# Learned estimates of DFT results (not simulated directly)

With ML-r²SCAN, we obtain for the Ti$_{3}$V$_{2}$Ge$_{3}$(21$\bar{3}$0) surface [P6$_{3}$/mcm] a surface energy per unit area of 2.17 J m-2.
Calculations on WMoC$_{2}$ [R$\bar{3}$m] with ML-r2SCAN, quasi-harmonic to first order yield a r²SCAN orientation-averaged coefficient of linear thermal expansion at 300 K of 5.5 10⁻⁶/K.
Calculations on Mg$_{2}$NiPt$_{3}$Ge$_{4}$ [P$\bar{4}$m2] with ML-r²SCAN yield a modulus of rigidity (G) of 24.0 GPa.
Calculations on SrMgSn [P6$_{3}$/mmc] with ML-HSE06 yield an estimated band gap E$_{g}$ of 0.00 eV.